Estimates, from a fitted model

ML-estimated bulk modulus [GPa]
KPb9Co2 intermetallic is 40.4
osmium oxide (OsO3) is 188
CeGeO4 is 171
Fe2AsHO5 is 78
Nb3Al0.94Sn0.06 intermetallic [Pm-3n, cubic] is 179
BaGa9Co2 intermetallic is 76
La4Co3Br3O9 is 80
lanthanum manganese antimonide (LaMn4Sb12) is 64